Machine-learning estimates, not calculations

- P21/c NdSe2(100) on P-3m1 BaMg2P2(10-11): surrogate r2SCAN+rVV10 work of separation 0.79 J m⁻²